Surrogate-model predictions

Pm3̄n Nb₃Au(100)/Im3̄m W(110) by ML-estimated r2SCAN+rVV10 → separation work 5.1 J m⁻²
Fd3̄m LaRh₂(111)/R3̄m Y₂C(0001) by ML-estimated r2SCAN+rVV10 → separation work 2 J m⁻²
Pna2₁ CdP₂(100)/Pnna SnWO₄(010) by ML-estimated r2SCAN+rVV10 → separation work 0.7 J m⁻²
Rh(111) on TiAl-ended Ti3AlN(111) (antiperovskite structure) by ML-estimated r2SCAN+rVV10 (remark: this method has passed no lab check, and failed one on pairs that react) → ideal work of separation (W_sep) 6 J m⁻²
Fm3̄m Al(100)/Fm3̄m Rh(110) by ML-estimated r2SCAN+rVV10 → separation work 4.9 J m⁻²
Au(111) coating on HfC(110) (rock salt structure) by ML-estimated r2SCAN+rVV10 (remark: this method has passed no lab check, and failed one on pairs that react) → ideal work of separation (W_sep) 3.4 J m⁻²
Immm Na2PtO2(010) on Fm-3m SrPo(100) by ML-estimated r2SCAN+rVV10 → separation work 0.7 J m⁻²
I41md TaP(103) on I41/a SrZnF4(112) by ML-estimated r2SCAN+rVV10 (remark: this method failed a lab check: work of separation) → separation work 0.8 J m⁻²
P4/nmm TaMoN(001)/6H SiC(101̄0) by ML-estimated r2SCAN+rVV10 (remark: this method failed a lab check: work of separation) → separation work 2.1 J m⁻²
I4/mmm VNi₃(001)/P2/c ScTaO₄(111̄) by ML-estimated r2SCAN+rVV10 (remark: this method failed a lab check: work of separation) → separation work 2.1 J m⁻²
Cmce Ga(111)/Cmcm DyCl₃(010) by ML-estimated r2SCAN+rVV10 (remark: this method failed a lab check: work of separation) → separation work 0.4 J m⁻²
I4₁/amd Sn(110)/Fm3̄m SrCl₂(110) by ML-estimated r2SCAN+rVV10 (remark: this method failed a lab check: work of separation) → separation work 0.3 J m⁻²